compound, space group, system, theory, remark, result
Au, Fm-3m, dilute Zn solute, ML-r2SCAN, -, heat of solution from its element -0.5 eV
Rb3AsSe16, Fd-3, -, ML-r2SCAN, without LO-TO splitting, highest zone-center phonon 283 cm⁻¹